ML-G0W0 with spin-orbit coupling predicts that cadmium indium sulfide (CdIn2S4) (I-42m, tetragonal) has an estimated electronic band gap of 2.66 eV.

ML-r²SCAN+rVV10 gives single-layer WSe2 on an IrTe2 electrode an energy per unit area to separate the interface into unrelaxed slabs of 0.32 J/m^2.